Within ML-r²SCAN, the (110) surface of AlC (P4/mmm) is found to have a vacuum work function of 3.97 eV.